Crystal	Symmetry	Theory	Real part of the refractive index at 589 nm with the electric field perpendicular to c
Ni2SnGeO6	R3, no. 146	ML-r²SCAN+U shifted to the HSE06 gap	2.07
Li3Sc3ZrSe8	R3m, no. 160	ML-r²SCAN shifted to the HSE06 gap	3.31
KCdIO6	P312, no. 149	ML-r²SCAN shifted to the HSE06 gap	1.79
Cs2CuI7	I4/mmm, no. 139	ML-r²SCAN+rVV10 shifted to the HSE06 gap	1.57
BaLiTcF7	R-3m, no. 166	ML-r²SCAN shifted to the HSE06 gap	1.57
AgSr2AlSe4	I-42m, no. 121	ML-r²SCAN+rVV10 shifted to the HSE06 gap	2.54
Ba2AcAlO5	I4/mcm, no. 140	ML-r²SCAN shifted to the HSE06 gap	1.95
K3EuBi2O6	P-3m1, no. 164	ML-r²SCAN shifted to the HSE06 gap	1.94
RaCa(CO3)F2	P6_3/m, no. 176	ML-r²SCAN shifted to the HSE06 gap	1.65
ScInGeBr6	P312, no. 149	ML-r²SCAN+rVV10 shifted to the HSE06 gap	2.32
BaSrYBiO6	P42/n	ML-r²SCAN shifted to the HSE06 gap	2.05
BiAgNiF6	P-31c, no. 163	ML-r²SCAN+U shifted to the HSE06 gap	1.68
CsErO2	R-3m, no. 166	ML-r²SCAN shifted to the HSE06 gap	1.95
K4CdP2	R-3m, no. 166	ML-r²SCAN+rVV10 shifted to the HSE06 gap	2.30
Mg5Zr2TiZnNi4Sb8	I-4, no. 82	ML-r²SCAN shifted to the HSE06 gap	4.37
Tl2Ba(SeO4)2	R-3m, no. 166	ML-r²SCAN shifted to the HSE06 gap	1.93